Estimates, from a fitted model

Columns: ML-estimated band gap [electron volts]; ML-estimated polycrystalline bulk modulus [GPa]; ML-estimated dielectric constant; ML-estimated volume per atom V₀ [Å³]; ML-estimated Debye temperature [K]
ZnGa8S13, 3.2 51 9.2 21.3 316
MgCrInS4, 1.8 75 12.0 20.4 311
Ir0.1Rh0.9Sb2, 0.55 127 35.5 21.5 314
Sm2V2SeO7, 2.3 110 13.9 14.71 369
Cs0.2Ag1.8HgI4, 2.5 12.2 8.4 37.8 81.7
CeTlCr4Co2Se11, 0.49 61 17.4 20.8 242
YTlSnSe4, 1.3 29.7 23.4 28.6 171
Al0.8Ga0.2Sb0.44P0.56, 1.7 73 11.6 23.8 367